Surrogate-model predictions

α-Al2O3 [R-3c], Sn substituting for Al paired with Te in place of one O atom by surrogate HSE06 (remark: shallow levels aren't counted) -> energy of the +3/+2 transition above the valence band top 1.22 eV
crystalline InGaZnO4, with Ga and Zn ordered in rows, gallium vacancy paired with an oxygen interstitial by ML-HSE06 -> binding energy (positive if they attract) (v_Ga(-2) + O_i(0) → v_Ga–O_i(-2)) 1.55 eV
o-HfO2 [Pca21], complex of an extra, interstitial Cr atom and an O interstitial by ML-estimated HSE06 (remark: shallow levels aren't counted) -> transition level for +2/+1 relative to the VBM 1.86 eV
bulk hexagonal BN, Ti_B substitution beside beryllium substituting for boron by ML-predicted HSE06 (remark: shallow levels aren't counted) -> depth of the -1/-2 level below the CBM 0.16 eV
HfZrO4 [Pc], Ca on Zr's site next to a vacancy of Zr, an ordered alloy by ML-estimated HSE06 -> E_B (neutral) 1.37 eV
GaAs [F-43m], Nb(Ga) diffusing via V(Ga) with charge -2, zinc-blende by surrogate HSE06 -> activation energy for migration 2.21 eV
SiC, interstitially diffusing Bi [-1], 4H by ML-estimated r2SCAN -> migration barrier 2.14 eV
GaP, -2 state of the Si_P–V_P complex, zinc-blende by surrogate r2SCAN -> activation energy for migration 2.86 eV
rhombohedral LaAlO3, 1NN complex of substitutional Re on the La site with K at an interstitial site by ML-predicted HSE06 -> charge-conserving binding energy for Re_La(0) + K_i(+1) → Re_La–K_i(+1) 0.42 eV
cuprite Cu2O, one Nb atom in place of a host Cu atom and substitutional P on the O site on neighbouring sites by ML-HSE06 -> pair binding energy for a Fermi level at the conduction band's bottom 0.58 eV
2H-MoS2, Si on Mo's site next to interstitial C by ML-predicted HSE06 -> neutral-state association energy 3.45 eV
wurtzite GaN, nearest-neighbor pair of interstitial Li and a Be atom at an interstitial site by estimated HSE06 (remark: shallow levels aren't counted) -> +3/+1 transition level relative to the CBM (downward) 0.32 eV
SnO2 [P42/mnm], W in interstitial configuration carrying total charge +4, rutile by estimated r2SCAN -> activation energy for migration 1.48 eV
MgO [Fm-3m], C substituting for O with Al at a site normally held by Mg as its nearest neighbour by surrogate HSE06 -> energy lowering upon pairing, Al_Mg(+1) + C_O(-1) → Al_Mg–C_O(0) 1.09 eV
sinoite (Si2N2O), Al on Si's site next to interstitial Mn by surrogate HSE06 -> binding energy (positive if they attract) (Fermi level at mid-gap) 1.17 eV
wurtzite AlN, first-neighbour pair formed by an empty Al lattice site and the Li_Al substitutional defect by ML-predicted HSE06 (remark: shallow levels aren't counted) -> thermodynamic -3/-4 level above the valence band 3.18 eV
fluorite CaF2, K on Ca's site next to W on Ca's site by surrogate HSE06 (remark: shallow levels aren't counted) -> 0/-1 charge-state transition energy above the VBM 7.06 eV
Ge-I, N substituting for Ge and an interstitial Ni atom on neighbouring sites by estimated HSE06 -> E_B (neutral) 0.56 eV
zinc-blende InP, first-neighbour pair formed by one Ga atom in place of a host P atom and B occupying one In site by estimated HSE06 (remark: shallow levels aren't counted) -> thermodynamic +4/+2 level above the valence band 0.09 eV
zinc-blende CdTe, Ag occupying one Cd site paired with substitutional Ag on the Cd site at nearest-neighbour distance by ML-predicted HSE06 -> binding energy evaluated at mid-gap -0.28 eV
bulk 2H-WS2, B on W's site next to Ti on W's site by estimated HSE06 (remark: shallow levels aren't counted) -> transition level for 0/-1 relative to the VBM 0.18 eV
SiGe, ordered as zinc blende (the real alloy is random), vacancy left by a missing Si atom and one Li atom in an interstitial position on neighbouring sites by estimated HSE06 -> defect-pair binding energy for v_Si(-2) + Li_i(+1) → v_Si–Li_i(-1) 1.28 eV
bulk 2H-WSe2, B on W's site next to P on Se's site by ML-HSE06 -> binding energy for B_W(0) + P_Se(-1) → B_W–P_Se(-1) 0.32 eV
A-La2O3, interstitial N atom directly beside Fe at a site normally held by La by surrogate HSE06 -> binding energy of the neutral pair 0.94 eV